# Values estimated by a neural network for possibly hypothetical materials

formula; method; rigid work of separation [J m-2]
1T-TaS₂/single-layer HfSe₂; ML-r2SCAN+rVV10; 0.27
Ru(101̄1)/single-layer TiS₃; ML-r2SCAN+rVV10; 4.17
monolayer PtS2 on Ni(100); ML-r2SCAN+rVV10; 2.09
Cu(100)/single-layer ZrNCl; ML-r2SCAN+rVV10; 0.44
ZrSiSe/single-layer TiS₃; ML-r2SCAN+rVV10; 0.31
monolayer ZrSe2 on ZrC(100); ML-r2SCAN+rVV10; 0.80
monolayer BiOI on Cd(0001); ML-r2SCAN+rVV10; 0.34
Rh(100)/single-layer SnO; ML-r2SCAN+rVV10; 2.68
Td-WTe₂/single-layer PtSe₂; ML-r2SCAN+rVV10; 0.27
Co(0001)/single-layer antimonene; ML-r2SCAN+rVV10; 1.45
TiTe₂/single-layer BiOI; ML-r2SCAN+rVV10; 0.22
Nb(110)/single-layer PtTe₂; ML-r2SCAN+rVV10; 2.02